# Surrogate-model predictions for real and hypothetical materials

ML-r²SCAN run on Zn3WS4 (P-43m, #215) finished: estimated band gap = 0.00 eV